Machine-learning estimates, not calculations

{"formula": "monoclinic HfO2", "sg": "P2_1/c", "case": "vacancy-mediated indium diffusion on the hafnium sublattice, monoclinic, -5 charge state", "xc": "ML-predicted DFT-r2SCAN", "migration barrier [eV]": 2.35}
{"formula": "4H-SiC", "case": "complex formed by vanadium in an interstitial position and carbon-site antimony", "xc": "ML-estimated DFT-HSE06", "complex binding energy (Fermi energy at the conduction band edge, positive means attraction) [eV]": 1}